A fitted model's guesses for materials that may not exist.

Crystal, Space group, Theory, Young's modulus [GPa]
SnCu2Mg3Se3S3, C2, ML-r2SCAN meta-GGA, 60
SbH3F2, I-4, ML-r²SCAN+rVV10, 15
NiTaO4, P-1, ML-r2SCAN meta-GGA, 211
PaSbS4, C2/m, ML-r²SCAN+rVV10, 44
IrRh3Ca2Ge4, P-4m2, ML-r2SCAN meta-GGA, 160
B2V3O6, Fddd, ML-r²SCAN+U, 186
Cd30SnTe16S16, Cm, ML-r²SCAN+rVV10, 39
Ba3SiN3, Cmce, ML-r2SCAN meta-GGA, 52